At the ML-r2SCAN+rVV10 level, Ba2PtHfO6 (Fm-3m, #225) shows an E_form of -2.76 eV per atom.

According to ML-r2SCAN+rVV10, PdP (102) (Pnma, #62) has a surface formation energy of 0.96 J/m2.

According to ML-r2SCAN+rVV10, Al(100)/cubic LaAlO3(110) (remark: this method failed a lab check) has a work of separation of 1.24 J/m2.

According to ML-DFT (PBEsol), Ca2Cu3Sb8Al6 (R-3m, #166) has a shear elastic modulus of 25.1 GPa.

According to ML-r2SCAN+rVV10, Ba13B66 (Amm2, #38) has a compression modulus of 113 GPa.

According to ML-HSE06 hybrid DFT, Sn3Ga4 (I-43d, #220) has an estimated bandgap of 0.00 eV.

According to ML-r2SCAN meta-GGA, the a-Al2O3/Si3Fe interface (remark: a learned potential made the glass; this method failed a lab check) has a gate electrode EWF of 4.10 eV.

According to ML-r2SCAN+rVV10 with HSE06 band edges, YSF(10-10) with a NiSb(10-11) overlayer (remark: this method failed a lab check) has a Schottky barrier Φn of 0.86 eV.